Machine-learning estimates, not calculations

3C-SiC, +3 state of the Fe interstitial by ML-predicted r2SCAN → kinetic barrier to long-range diffusion 3.02 eV
HfO2 (space group Pca21), interstitial Ru diffusion, polar orthorhombic, charge +1 by ML-HSE06 → migration enthalpy 2.63 eV
theta-Al2O3, S_O-S_O pair by estimated HSE06 (remark: shallow levels aren't counted) → E(+2/0) − E_VBM 2 eV
diamond cubic Si, nearest-neighbour configuration of Ag at a site normally held by Si and Zr occupying one Si site by ML-predicted HSE06 → energy lowering upon pairing, Ag_Si(+1) + Zr_Si(0) → Ag_Si–Zr_Si(+1) 0.76 eV